Properties predicted by machine learning for real and hypothetical materials (not simulated directly).

Calculations on the (110) face of Nb4Zn2C (No. 227) with ML-r²SCAN yield a surface energy of 2.5 J/m2.
With ML-r2SCAN+rVV10, we obtain for the HfN(100)/PdS2 monolayer contact a unrelaxed work of separation of 3.6 J/m².
Calculations on lithium in platinum at 600 K with ML-r²SCAN yield a free energy of segregation to grain boundaries of 0.0 eV.
Calculations on Ca6Rh2Pt (No. 162) with ML-r²SCAN yield a bulk modulus of 40 GPa.